Surrogate-model predictions

- Pnma Pt2Ge3(001) on Im-3m W(110): surrogate r²SCAN+rVV10 work of separation 3.71 J/m²
- Imma BaAg2(011) on Ima2 Sr2In2O5(100): surrogate r²SCAN+rVV10 (remark: this method failed a lab check: work of separation) work of separation 2.48 J/m²
- WB2 (0001) (P63/mmc) with a TaSb2 (001) (C2/m) overlayer: surrogate r²SCAN+rVV10 work of separation 4.49 J/m²
- NbGa3 (101) (I4/mmm) with a CrB (021) (Cmcm) overlayer: surrogate r²SCAN+rVV10 work of separation 4.42 J/m²